Values estimated by a neural network for real and hypothetical materials (not first-principles results).

* Mo3Cu3TaScO8 (Cmcm), neutral V_O, O-rich: ML-r²SCAN E_f 4.60 eV